At the ML-r2SCAN+U level, Al2PdCrO6 [P1] shows a formation energy with spin-orbit coupling of -2.33 eV/atom.
At the ML-DFT-r2SCAN level, Ta2Fe7Te7Ir8O48 [P1] shows a formation energy with spin-orbit coupling of -1.31 eV/atom.
According to ML-DFT-r2SCAN, BaPtSn2 [Cmcm] has a formation energy with spin-orbit coupling of -0.82 eV/atom.
According to ML-r2SCAN+rVV10, La2AuBi4 [P-4m2] has a formation energy with spin-orbit coupling of -0.77 eV/atom.
At the ML-DFT-r2SCAN level, In5Sb4Pt10 [P4_2mc] shows a formation energy with spin-orbit coupling of -0.44 eV/atom.
According to ML-r2SCAN+rVV10, KMn(CN)2I [Cmcm] has a formation energy with spin-orbit coupling of -0.42 eV/atom.
According to ML-DFT-r2SCAN, Ca3Ru [Pnma] has a formation energy with spin-orbit coupling of 0.02 eV/atom.
According to ML-DFT-r2SCAN, AuSbO3 [C2/m] has a formation energy with spin-orbit coupling of -0.97 eV/atom.
At the ML-r2SCAN+U level, barium zinc tantalum oxide [I-4] shows a formation energy with spin-orbit coupling of -3.11 eV/atom.
At the ML-r2SCAN+rVV10 level, B10H22TePt [P-1] shows a formation energy with spin-orbit coupling of -0.09 eV/atom.
At the ML-DFT-r2SCAN level, ZrTi4Ru [C2/m] shows a formation energy with spin-orbit coupling of -0.26 eV/atom.
According to ML-DFT-r2SCAN, Sc4InSb3 [Pm] has a formation energy with spin-orbit coupling of -0.89 eV/atom.
According to ML-DFT-r2SCAN, Ca3Pd2B4 [Cmcm] has a formation energy with spin-orbit coupling of -0.45 eV/atom.
At the ML-DFT-r2SCAN level, AuFe2Te4 [C2/m] shows a formation energy with spin-orbit coupling of -0.03 eV/atom.
At the ML-DFT-r2SCAN level, Cs2InAlO4 [I-4] shows a formation energy with spin-orbit coupling of -2.22 eV/atom.
According to ML-DFT-r2SCAN, Te5Mo4Pd3 [R-3] has a formation energy with spin-orbit coupling of -0.27 eV/atom.